Machine-learning estimates, not calculations

zinc-blende AlAs (F-43m), Hf-on-Al substitution as a nearest neighbour of a single Fe interstitial by ML-predicted HSE06 => defect-pair binding energy for Hf_Al(+1) + Fe_i(+1) → Hf_Al–Fe_i(+2) -0.19 eV
diamond-cubic Ge, C replacing a Ge atom paired with Sb at a Ge site by ML-HSE06 => pair binding energy (C_Ge(0) + Sb_Ge(+1) → C_Ge–Sb_Ge(+1)) -0.05 eV
wurtzite GaN, C on N's site next to Cl on N's site by surrogate HSE06 => binding energy of the neutral pair 3.11 eV
beta-Ga2O3 (C2/m), Cl interstitial adjacent to interstitial Li by surrogate HSE06 => binding energy (positive if they attract) (Fermi level at the conduction band's bottom) 0.9 eV
α-quartz SiO2 (P3221), B on Si's site next to O on Si's site by ML-estimated HSE06 => binding energy of the neutral pair 2.28 eV
bixbyite In2O3, complex of substitutional Mo on the In sublattice and a Be interstitial by ML-HSE06 => stabilization energy of the pair in Mo_In(+1) + Be_i(+2) → Mo_In–Be_i(+3) -0.71 eV
alpha-Al2O3, iron substituting for aluminum next to a copper interstitial by ML-predicted HSE06 => defect-pair binding energy for Fe_Al(-1) + Cu_i(+1) → Fe_Al–Cu_i(0) 1.12 eV
crystalline InGaZnO4, with Ga and Zn ordered in rows, Be on the In sublattice and a single N atom replacing O on neighbouring sites by estimated HSE06 => complex binding energy, Be_In(-1) + N_O(+4) → Be_In–N_O(+3) 2.73 eV
beta-Si3N4 (P63/m), carbon at a nitrogen site paired with an extra, interstitial manganese atom by surrogate HSE06 => binding energy (positive if they attract) (C_N(-1) + Mn_i(0) → C_N–Mn_i(-1)) 0.38 eV
HfO2 (Pca21), Lu substituting for Hf and the Lu-on-Hf substitution side by side by ML-predicted HSE06 => binding energy with pair and constituents neutral 0.73 eV
2H-MoS2 (P63/mmc, No. 194), Ca substitutional on Mo adjacent to vanadium at an interstitial site by ML-predicted HSE06 => E_b (neutral defects, positive if bound) 3.33 eV
zinc-blende GaAs, nearest-neighbour pair of the Fe-on-Ga substitution and As at a site normally held by Ga by ML-HSE06 => energy released by the reaction As_Ga(0) + Fe_Ga(-1) → As_Ga–Fe_Ga(-1) 0.12 eV
HfZrO4 (Pc), S on O's site next to Zn on Hf's site, an ordered alloy by estimated HSE06 => reaction energy gain for S_O(+6) + Zn_Hf(0) → S_O–Zn_Hf(+6) 3.91 eV
fluorite CeO2, first-neighbour pair formed by a vacancy left by a missing O atom and N substituting for O by ML-HSE06 => complex binding energy, N_O(+4) + v_O(+2) → N_O–v_O(+6) -0.46 eV
rutile SnO2 (P42/mnm), nearest-neighbor pair of a sodium interstitial and a beryllium atom at an interstitial site by ML-estimated HSE06 => binding energy evaluated at mid-gap -0.57 eV
diamond cubic Si (Fd-3m), complex of an extra, interstitial F atom and a Li interstitial by surrogate HSE06 => binding energy of the complex formed via F_i(+1) + Li_i(+1) → F_i–Li_i(+2) -0.14 eV
wurtzite ZnO, nearest-neighbor pair of a S_O substitution and Al substituting for Zn by ML-HSE06 => pair binding energy (Al_Zn(+1) + S_O(0) → Al_Zn–S_O(+1)) -0.33 eV
wurtzite AlN (P63mc), Sn at a site normally held by Al adjacent to the Fe_i defect by ML-HSE06 => binding energy (Fermi level at mid-gap) -0.39 eV